Machine-learning estimates, not calculations

{"compound": "B2 PrHg(100)/Pu2C3-type Y2C3(100) stack", "method": "surrogate r²SCAN+rVV10", "W_sep [J/m²]": 2.44}
{"compound": "body-centered tetragonal Pa(101)/trigonal TiSe2(0001) stack", "method": "surrogate r²SCAN+rVV10", "W_sep [J/m²]": 2.97}
{"compound": "cubic CdSe(110)/B1 NaH(100) stack", "method": "surrogate r²SCAN+rVV10", "W_sep [J/m²]": 0.43}
{"compound": "A15 W(100)/cubic ZrB12(110) stack", "method": "surrogate r²SCAN+rVV10", "W_sep [J/m²]": 5.65}